Ta6GeBi(100) slab (P4/nmm) | ML-DFT (r2SCAN) | electron work function: 4.0 eV
Pb(001) on an Al-terminated LiAlO2(101) substrate | ML-r²SCAN+rVV10 (remark: this method failed a lab check) | work of interfacial separation per unit area: 0.6 J m⁻²
Bi3ClO6(130) slab (Cmc2_1) | an ML model of the study of adsorption in HSE06 (starting from r²SCAN's structures) | ΔE_ads(NH3) at the HSE06 level: -0.9 eV
HgHf2S4 (P-3m1), V_S^0 center, S-rich conditions | ML-DFT (r2SCAN) | defect formation energy: 3.7 eV
Tl(0001)–ML PbI2 interface | ML-r²SCAN+rVV10 with HSE06 band edges (remark: this method failed a lab check) | barrier height ΦBn: -0.4 eV
cobalt(II) sulfide (P6_3mc), V_S^0 center, S-rich conditions | ML-r²SCAN+U | defect formation energy: 3.7 eV
CuMoF6 (R-3) | ML-r²SCAN+U | hole effective mass: 3 m0
K3Ca9Al4As9P2 (P-1), at T = 300 K | ML-DFT (r2SCAN) | lattice contribution to thermal conductivity in the isotopically pure limit: 1.2 W/(m·K)
ScPd3/InP(110) | ML-DFT (r2SCAN) | interface energy per unit area: 0.2 J m⁻²
Tb2CN (R-3m) | ML-r²SCAN+rVV10 (remark: 4f levels left out) | estimated band-gap energy: 0.0 eV
amorphous C27H19In25N29 (2.897 g/cm3) | ML-r²SCAN+rVV10 (remark: a learned potential made the glass) | E-modulus: 227 GPa
MgBi5N6 (C2/m) | ML-DFT (r2SCAN) | bulk modulus B0: 88 GPa